We used a machine-learned model to estimate what the named method would give for every value below; these are not calculations or measurements. Some random noise has been added.

Within the ML-r2SCAN+rVV10 approximation, the relaxed work of separation for Rh(001) on Ga2O3(11-20) (corundum structure) with H at a dose of 3.9e14 cm^-2 trapped beneath the film (remark: this method failed a lab check: a work of adhesion's change between two substrates) takes the value 1.7 J/m².
Within the ML-r2SCAN approximation, the best-site segregation energy for Te substituting for Ge at the interface of Ge(111) with an overlayer of NiGe (remark: an idealized interface) takes the value -2.31 eV.
The pair binding energy (energy of the isolated neutral defects minus that of the neutral pair) for the nearest-neighbour configuration of interstitial O and the Zr interstitial in fluorite CeO2, according to ML-HSE06, is 2.8 eV.
The ML-r2SCAN energy of segregation (dopant at the optimal interface site minus dopant in the semiconductor) for an extra Fe atom between lattice sites at the WGe2/Si(111) interface (remark: an idealized interface) is -2.34 eV.
The ML-HSE06 functional places the total vacancy-dopant binding energy for the BeP3V complex in germanium (remark: all defects neutral) at 4.91 eV.
The pairing energy (isolated neutral defects minus neutral pair, positive if bound) obtained with ML-HSE06 for a vacancy on the O sublattice as a nearest neighbour of substitutional Si on the Cu site in Cu2O (Pn-3m) is 1.36 eV.
ML-HSE06 binding energy (drop in energy from two distant neutral defects to one neutral pair) for monolayer WS2 with one P atom in place of a host S atom sitting right next to an adsorbed Nb atom: about 1.98 eV.
The total vacancy-dopant binding energy that ML-HSE06 assigns to the vacancy-centred B2N2V cluster in Si (remark: all defects neutral) is about 6.62 eV.
Turning to N at an interstitial site at the buried interface of TiB2-covered Si(111) (remark: an idealized interface), the ML-r2SCAN dopant segregation energy (positive if the dopant prefers the semiconductor interior to every interface site) amounts to -2.39 eV.
Based on ML-r2SCAN, the segregation energy (negative when the best interface site is more stable than a site inside the semiconductor) for a substitutional In atom at the buried interface of Ru-covered Ge(110) (remark: an idealized interface) is estimated at -1.0 eV.
Q: What is the ML-r2SCAN bulk-to-interface segregation energy for a single Ru interstitial at the buried interface of YZn3-covered Si(110) (remark: an idealized interface)? A: about -2.1 eV.
Evaluating the work of separation (relaxed separated slabs minus the joined interface, per unit area, with the impurity on its preferred side) for Sn(100)/Fe2P-type Pd2Si(11-21) with Cl at a coverage of 1.08 ML between film and substrate (remark: not checked against measurements) with ML-r2SCAN gives 0.83 J/m².
